Machine-learning estimates (not simulated directly):

1. non-crystalline niobium zinc titanium oxide (Nb0.56Zn0.26Ti0.18O2.02): ML-r²SCAN+rVV10 (remark: a learned potential made the glass) dens. 4.62 g/cc
2. Ca3GeO4(O2) (Cmc21, #36): ML-r²SCAN+rVV10 effective hole mass 3.4 mₑ
3. ZrB2RuPbF16 (P1): ML-r²SCAN+rVV10 effective mass of electrons 31 mₑ
4. a-SiO2/(Sr,Ba)O_x/a-HfO2 (Sr:Ba = 75:25 in the interlayer): ML-DFT-r2SCAN (remark: a learned potential made the glass; this method failed a lab check; the HfO2 is largely crystalline) threshold-voltage change (ΔV_TH) -1.231 V